Compound	Method	Remark	Mass density (ρ) [g/cm³]
a-W–Nb–Zn–Ga–O (9.4 at.% W, 8.5 at.% Nb, 7.8 at.% Zn, 6.8 at.% Ga and 67.5 at.% O)	ML-r²SCAN+rVV10	a learned potential made the glass	5.21
amorphous Ti32N30Zr38	ML-DFT (r2SCAN)	a learned potential made the glass	5.76
a-Mg–Zr–O (23 at.% Mg, 18 at.% Zr and 59 at.% O)	ML-r²SCAN+rVV10	a learned potential made the glass	4.36
CoZrZn amorphous alloy (atomic ratio Co:Zr:Zn = 73:19:8)	ML-DFT (r2SCAN)	a learned potential made the glass	8.28
FeNiMoB amorphous alloy (atomic ratio Fe:Ni:Mo:B = 48:23:4:25)	ML-DFT (r2SCAN)	a learned potential made the glass	7.69
a-As$_2$SeS	ML-r²SCAN+rVV10	a learned potential made the glass	3.92
a-Ge–B–Y–O–N (17.5 at.% Ge, 13.6 at.% B, 7.8 at.% Y, 48.8 at.% O and 12.2 at.% N)	ML-r²SCAN+rVV10	a learned potential made the glass	4.01
a-In–Sn–Zn–O (23.1 at.% In, 10.2 at.% Sn, 5.9 at.% Zn and 60.9 at.% O)	ML-r²SCAN+rVV10	a learned potential made the glass	6.68
a-In–Zn–P–Li–O (21 at.% In, 10.9 at.% Zn, 6.5 at.% P, 2 at.% Li and 59.6 at.% O)	ML-r²SCAN+rVV10	a learned potential made the glass	5.72
amorphous Sb3Ge58S39	ML-r²SCAN+rVV10	a learned potential made the glass	4.07
a-GaTeS (atomic ratio Ga:Te:S = 14:3:83)	ML-r²SCAN+rVV10	a learned potential made the glass	2.57
TiCuSi amorphous alloy (atomic ratio Ti:Cu:Si = 49:22:29)	ML-DFT (r2SCAN)	a learned potential made the glass	5.13
a-Si–Sc–O (28.8 at.% Si, 5.5 at.% Sc and 65.8 at.% O)	ML-r²SCAN+rVV10	a learned potential made the glass	2.42
a-Si–Zr–O–N (41.1 at.% Si, 1.3 at.% Zr, 3.5 at.% O and 54.2 at.% N)	ML-r²SCAN+rVV10	a learned potential made the glass	3.14
FeCoB amorphous alloy (atomic ratio Fe:Co:B = 56:22:22)	ML-DFT (r2SCAN)	a learned potential made the glass	7.57
amorphous W56N44	ML-DFT (r2SCAN)	a learned potential made the glass	14.75
amorphous Ag19As7S74	ML-r²SCAN+rVV10	a learned potential made the glass	3.60
a-Zn–Y–O (33.1 at.% Zn, 13.5 at.% Y and 53.4 at.% O)	ML-r²SCAN+rVV10	a learned potential made the glass	5.43
a-Hf–Al–La–O (29.4 at.% Hf, 2.4 at.% Al, 2.4 at.% La and 65.9 at.% O)	ML-r²SCAN+rVV10	a learned potential made the glass	8.92
amorphous Sb51Ga16Te33	ML-r²SCAN+rVV10	a learned potential made the glass	5.87
a-YTeSe (atomic ratio Y:Te:Se = 19:46:35)	ML-r²SCAN+rVV10	a learned potential made the glass	5.30
a-Si–La–Zr–O (18.1 at.% Si, 9.1 at.% La, 7.7 at.% Zr and 65.2 at.% O)	ML-r²SCAN+rVV10	a learned potential made the glass	4.20
amorphous Hf70Se30 oxynitride with 41% N	ML-r²SCAN+rVV10	a learned potential made the glass	8.36
a-Mg–Hf–O–N (29.5 at.% Mg, 15.2 at.% Hf, 45.9 at.% O and 9.4 at.% N)	ML-r²SCAN+rVV10	a learned potential made the glass	5.88